{"compound": "Sr2MnPdO6 (strontium manganese palladium oxide)", "space_group": "R-3m", "method": "ML-r2SCAN+U shifted to the HSE06 gap", "c-axis refractive index at 589 nm": 3.19}
{"compound": "Li8U2Nb2TeSe9", "space_group": "Pca2_1", "method": "ML-r2SCAN+rVV10 shifted to the HSE06 gap", "c-axis refractive index at 589 nm": 2.53}
{"compound": "Mg2As2O7", "space_group": "C2/c", "method": "ML-r2SCAN+U shifted to the HSE06 gap", "c-axis refractive index at 589 nm": 1.71}
{"compound": "Ho(HCO2)3", "space_group": "R3m", "method": "ML-r2SCAN shifted to the HSE06 gap", "c-axis refractive index at 589 nm": 1.71}
{"compound": "KTbMo2O8 (potassium terbium molybdenum oxide)", "space_group": "Pbcn", "method": "ML-r2SCAN shifted to the HSE06 gap", "c-axis refractive index at 589 nm": 1.98}
{"compound": "KNaHgS2 (potassium sodium mercury sulfide)", "space_group": "Cmme", "method": "ML-r2SCAN+rVV10 shifted to the HSE06 gap", "c-axis refractive index at 589 nm": 2.33}
{"compound": "Lu2Sc4WN8 (lutetium scandium tungsten nitride)", "space_group": "Cm", "method": "ML-r2SCAN shifted to the HSE06 gap", "c-axis refractive index at 589 nm": 3.21}
{"compound": "Na5Al2As6 (sodium aluminum arsenide)", "space_group": "Cc", "method": "ML-r2SCAN shifted to the HSE06 gap", "c-axis refractive index at 589 nm": 3.16}